ML-r2SCAN gives the (31-1) facet of V3IMg2 [C2/m, no. 12] a WF of 3.59 eV. ML-r2SCAN+rVV10 predicts that the (100) facet of Ti2BaNiP2 [P21/m, no. 11] has a WF of 2.22 eV.